Task: estimate the ML-r2SCAN+rVV10 result for the Rh₂S₃ bilayer (remark: this method failed a lab check).
Answer: W_sep 0.446 J m⁻²

Task: estimate the ML-r2SCAN+rVV10 result for the TiNBr bilayer (remark: this method failed a lab check).
Answer: W_sep 0.245 J m⁻²

Task: estimate the ML-r2SCAN+rVV10 result for the Ta₂Se₃ bilayer (remark: this method failed a lab check).
Answer: W_sep 0.356 J m⁻²

Task: estimate the ML-r2SCAN+rVV10 result for bilayer LiNH3I (remark: this method failed a lab check).
Answer: W_sep 0.272 J m⁻²

Task: estimate the ML-r2SCAN+rVV10 result for bilayer ScOBr (remark: this method failed a lab check).
Answer: W_sep 0.213 J m⁻²

Task: estimate the ML-r2SCAN+rVV10 result for bilayer TcO3F (remark: this method failed a lab check).
Answer: W_sep 0.277 J m⁻²

Q: What does ML-r2SCAN+rVV10 give for the PdSeS bilayer (remark: this method failed a lab check)?
A: The W_sep is 0.413 J m⁻².

Q: What does ML-r2SCAN+rVV10 give for the Zn₃Si₂O₅(OH)₄ bilayer (remark: this method failed a lab check)?
A: The W_sep is 0.349 J m⁻².